Estimates, from a fitted model

Table. ML-estimated elastic constant C44 [GPa].
Ce-Mg-Pt compound CeMg2Pt6 | 67
Sb0.7Ge0.3 | 30.5
Fe2Au | 75
Mn3Bi2Ge3O12 | 41.4
Mo3Sb5.83Te1.17 | 72
SrMg(GeO3)2 | 59
Tb-Sc compound TbSc (Pm-3m) | 27.3
La-Cd-Ru compound La4CdRu | 17.4
Sc0.9V0.1N0.83O0.15 | 127
ytterbium germanide (YbGe) | 37.2
manganese arsenide (Mn4As) | 54
rubidium hafnium chloride | 8.1
indium oxide (InO2) | 73
cesium beryllium chloride (CsBeCl3) | 5.2
F2 | 1.66
Nb-Mo compound Nb0.06Mo0.94 | 108
calcium titanium copper sulfide (CaTi4Cu3S12) | 40.5
calcium indium oxide (Ca3In2O6) | 48.1
Zr-Zn-Al compound Zr0.7Zn0.3Al3 | 73
ytterbium magnesium oxide (YbMg2O4) | 83
Ca-Zn-In compound Ca5ZnIn3 | 24.7
Co-Ga compound Co3Ga | 91
Cr-Co-Pb compound CrCoPb | 42.1
Ba2MnSO6 | 49.3
Ni-Ba-Al compound Ni3Ba0.35Al0.65 | 65
K-Ag compound KAg | 7.9
Fe3Ga2(GeO4)3 | 75
rubidium phosphide | 4.40
iron molybdenum selenide (FeMoSe4) | 16.8
CoSb6Pt | 46.0
Cu-Ni compound Cu0.29Ni0.71 | 100
potassium rubidium bromide (KRbBr2) | 4.41